# Surrogate-model predictions for real and hypothetical materials (not first-principles results)

ML-r²SCAN+rVV10 with HSE06 band edges run on Mg(0001)/C(110) (diamond type) finished: electron barrier = 4.1 eV
ML-r²SCAN+rVV10 with HSE06 band edges run on CuZn(110)/rock salt-structured NaCl(001) finished: electron barrier = 3.4 eV
ML-r²SCAN+rVV10 with HSE06 band edges run on Li(110)/fluorite-structured SrF2(111) finished: electron barrier = 1.5 eV
ML-r²SCAN+rVV10 with HSE06 band edges run on Au(111)/orthorhombic perovskite-structured CaSnO3(001) finished: electron barrier = 1.3 eV